crystal; method; remark; effective work function (EWF) [eV]
MoSn on amorphous SiO2; ML-r²SCAN; "a learned potential made the glass; this method failed a lab check"; 4.34
a-ZrO₂ covered by crystalline Ti₃Cd; ML-r²SCAN; "a learned potential made the glass; this method failed a lab check"; 3.62
a-Al₂O₃ covered by crystalline La₃PdN₄, with 2 O/nm² at the interface; ML-r²SCAN; "a learned potential made the glass; this method failed a lab check"; 3.70
a-HfSiO₄ covered by largely disordered MgW, with 7 O/nm² at the interface; ML-r²SCAN; "a learned potential made the glass; this method failed a lab check"; 3.72
a-HfSiO₄ covered by Mo₃Sn; ML-r²SCAN; "a learned potential made the glass; this method failed a lab check"; 4.37
a-Al₂O₃ covered by largely disordered Ba₃Al; ML-r²SCAN; "a learned potential made the glass; this method failed a lab check"; 3.13
a-HfSiO₄ covered by Ru₃Tl; ML-r²SCAN; "a learned potential made the glass; this method failed a lab check"; 4.35
a-ZrO₂ covered by ZrCo; ML-r²SCAN; "a learned potential made the glass; this method failed a lab check"; 3.72
largely disordered RuBi on amorphous ZrO2 with 2 O/nm² between them; ML-r²SCAN; "a learned potential made the glass; this method failed a lab check"; 4.60
a-Al₂O₃ covered by HfOs; ML-r²SCAN; "a learned potential made the glass; this method failed a lab check"; 3.75
a-SiO₂ covered by Nb₃Tl; ML-r²SCAN; "a learned potential made the glass; this method failed a lab check"; 4.06
a-Al₂O₃ covered by MoCu; ML-r²SCAN; "a learned potential made the glass; this method failed a lab check"; 3.99
a-SiO₂ covered by crystalline MoTiHf₂; ML-r²SCAN; "a learned potential made the glass; this method failed a lab check"; 3.67
largely disordered CdPt on amorphous ZrO2; ML-r²SCAN; "a learned potential made the glass; this method failed a lab check"; 4.44
a-Al₂O₃ covered by Cd₃Ag; ML-r²SCAN; "a learned potential made the glass; this method failed a lab check"; 3.88
crystalline Ti3Al on amorphous ZrO2 with 4.5 O/nm² between them; ML-r²SCAN; "a learned potential made the glass; this method failed a lab check"; 3.62